| compound | space group | case | method | remark | result |
|---|---|---|---|---|---|
| Gd7Mg5Mn4BiO21 | Cmc21 | - | ML-r2SCAN+U | - | shear modulus G 65 GPa |
| K6Rb9Ta3Nb2S20 | C2/m | - | ML-HSE06 hybrid DFT | - | clamped-ion dielectric permittivity ε(∞) 3.42 |
| CaYMg2AsRh | R3m | - | ML-r2SCAN meta-GGA | - | formation energy -0.72 eV per atom |
| GdAgO2 | P63/mmc | temperature: 300 | ML-r2SCAN meta-GGA | - | r2SCAN-BTE orientationally averaged lattice thermal conductivity at room temperature in the isotopically pure limit 13.6 W m⁻¹ K⁻¹ |
| Rb2MgSiTe2Se2 | Fdd2 | - | ML-HSE06 hybrid DFT | - | estimated band-gap energy 2.77 eV |
| Cs2AlNb2VO10 | I4/m | - | ML-r2SCAN meta-GGA | - | clamped-ion dielectric permittivity ε(∞) 3.96 |
| AcH6PbC4IO8 | P21/m | neutral lead vacancy, Pb-rich chemical potentials | ML-r2SCAN+rVV10 | - | energy of formation 4.65 eV |
| melt-quenched amorphous SiPAlO<sub>x</sub> (Si:P:Al = 87:7:6) | - | - | ML-r2SCAN+rVV10 | a learned potential made the glass | Young's modulus E 67 GPa |
| LaAl9Tl2In3 | R-3m | - | ML-r2SCAN meta-GGA | - | formation energy -0.03 eV per atom |
| Ba5Ca6GeSe3F23 | Pnma | - | ML-r2SCAN+rVV10 | without LO-TO splitting | ω_max(Γ) 543 1/cm |
| CaCl2 homobilayer | - | - | ML-r2SCAN+rVV10 | this method failed a lab check | W_sep 0.194 J m-2 |
| P63/mmc Lu(0001) on Fm-3m PbTe(110) | - | - | ML-r2SCAN+rVV10 | this method failed a lab check | ideal work of separation 2.05 J m-2 |
| Pd (001) bonded to MgF2 (101) | - | - | ML-r2SCAN+rVV10 with HSE06 band edges | - | Schottky barrier to the conduction band 3.79 eV |
| Cd(0001) on Zr-ended CaZrO3(010) (orthorhombic perovskite structure) | - | - | ML-r2SCAN+rVV10 | this method failed a lab check | ideal work of separation 0.68 J m-2 |
| Ba3Mo2O9 | R-3c | - | ML-r2SCAN meta-GGA | - | effective mass of a hole (m*h) 4.1 m_0 |
| (311) Sr6SnO8 surface | Fm-3m | - | ML-r2SCAN meta-GGA | - | surface energy γ 1.09 J m-2 |
| Hf (0001)/single-layer MoSSe (Se side down) junction | - | - | ML-r2SCAN+rVV10 | - | ideal work of separation (unrelaxed) 2.12 J m-2 |
| MgZn2C3N6 | R-3m | - | ML-r2SCAN meta-GGA | - | formation energy -0.31 eV per atom |
| PtS homobilayer | - | - | ML-r2SCAN+rVV10 | this method failed a lab check | W_sep 0.544 J m-2 |
| Y6AgIn | I4/mmm | - | ML-r2SCAN meta-GGA | - | shear modulus G 28.7 GPa |
| (001) BaAg2GaAl surface | P4/nmm | - | ML-r2SCAN+rVV10 | - | work function φ 1.99 eV |
| GeSi2As3 | C2/m | tellurium at the arsenic position | ML-HSE06 hybrid DFT | further charges may be stable | charge-state transition level (+/0) referenced to the VBM 1.17 eV |
| Ga (010)/single-layer GaTe junction | - | - | ML-r2SCAN+rVV10 with HSE06 band edges | this method failed a lab check | Schottky barrier to the conduction band 0.66 eV |
| amorphous Al0.7Hf0.3O1N0.43 on 4H-SiC | - | - | ML-r2SCAN with hybrid band edges | a learned potential made the glass; this method failed a lab check | conduction band offset (Al0.7Hf0.3O1N0.43 relative to 4H-SiC) 0.62 eV |